Estimated by a model fitted to DFT

ML-predicted r²SCAN+rVV10 run on orthorhombic CaSnO3 (100) covered by MoP (0001) (remark: this method failed a lab check: work of separation) finished: W_sep = 3.1 J/m²
ML-predicted r²SCAN+rVV10 run on BaHBr (001) covered by Pt (110) (remark: this method failed a lab check: work of separation) finished: W_sep = 0.87 J/m²
ML-predicted r²SCAN+rVV10 run on wurtzite CuI (11-20) covered by Nb3Al2C (100) (remark: this method failed a lab check: work of separation) finished: W_sep = 1.75 J/m²
ML-predicted r²SCAN+rVV10 run on t-ZrO2 (001) covered by ZrB12 (100) (remark: this method failed a lab check: work of separation) finished: W_sep = 2.26 J/m²